| crystal | symmetry | case | functional | remark | result |
|---|---|---|---|---|---|
| I1 O4 P1 Sr2 | P21/c | - | ML-r2SCAN meta-GGA | - | electronic dielectric constant 3.00 |
| Hf dissolved in Ti at 450 K | - | - | ML-r2SCAN meta-GGA | - | free energy change per solute atom on segregation from the bulk to grain boundaries -0.15 eV |
| Ba1 Mg2 O3 | Immm | Be atom occupying a Mg lattice site | an ML model of the study of a defect (r²SCAN, against HSE06's band edges) | further charges may be stable | ΔE_f of the defect at midgap under optimal growth conditions for its formation 0.87 eV |
| TaN(110) contact to MoSe2 monolayer | - | - | ML-r²SCAN+rVV10 | - | unrelaxed W_sep 1.43 J/m2 |
| Al2 Au2 S1 Se3 | C2 | - | ML-r2SCAN meta-GGA | - | total (electronic + ionic) dielectric constant 8.8 |
| melt-quenched amorphous zirconium calcium gallium oxide (Zr0.72Ca0.23Ga0.05O1.745) | - | - | ML-r2SCAN meta-GGA | a learned potential made the glass | ε(0) 20.6 |
| Cs3Y2ScS6 | C2/m | - | an ML model of a calculation of effective masses (r²SCAN on HSE06's structure, without spin-orbit coupling) | - | avg. m_h* 0.95 m₀ |
| (100) H6 Rb2 Zr1 surface | Ama2 | from the bulk band edges | ML-HSE06 hybrid DFT | - | valence band maximum below the vacuum level 4.88 eV |
| Be1 Ge2 Mg1 Na4 O8 | P-1 | - | ML-r2SCAN meta-GGA | - | r2SCAN-BTE orientationally averaged lattice thermal conductivity at room temperature in the isotopically pure limit 3.5 W/mK |
| TaNbRh2Sn2 | Pm | interstitial Rh | ML-HSE06 hybrid DFT | further charges may be stable | acceptor ionization energy (0/−) 0.88 eV |
| MgAlC | R-3m | - | ML-r2SCAN meta-GGA | - | electrical resistivity at 300 K 16.3 μΩ cm |
| Ca1 F10 Mg1 Mn2 V1 | P-31c | at 300 K | ML-r²SCAN+U | - | isotopically pure κ_ph 3.8 W/mK |
| Pb(111)/scheelite-type CaMoO4(001) interface | - | - | ML-r²SCAN+rVV10 | this method failed a lab check | ideal work of separation 0.32 J/m2 |
| Mg1 Mn3 O12 Sc1 Zn4 | P21 | - | ML-r²SCAN+U and HSE06 | - | total (electronic + ionic) dielectric constant 13.0 |
| interface of SrTiO3 with SrHfxSn1−xO3 (x = 0.25) on a (001) SrTiO3 substrate | - | - | an ML model of a dielectric-dependent hybrid+SOC | this method failed a lab check | valence band lineup (SrTiO3 measured from SrHf0.25Sn0.75O3) 1.01 eV |
| Mg6 Mn1 Se8 | Fm-3m | - | ML-r²SCAN and r²SCAN+rVV10 | - | electronic dielectric constant 7.72 |